Machine-learning estimates, not calculations

ML-r2SCAN+rVV10 predicts that MoSi2-type TaNi2(110) on top of orthorhombic Nb2B3(111) has a work of separation of 4.3 J/m².
ML-r2SCAN+rVV10 predicts that Pm-3m ThRh3(110) on P63/mcm Sc5Ge3(10-11) has a work of separation of 4.2 J/m².
ML-r2SCAN+rVV10 gives hexagonal NbSe2(0001) on top of trigonal SrSb2O6(11-20) (remark: this method failed a lab check: work of separation) a work of separation of 0.3 J/m².
ML-r2SCAN+rVV10 predicts that orthorhombic PtGe(001) on top of A15 Nb3Au(100) has a work of separation of 3.6 J/m².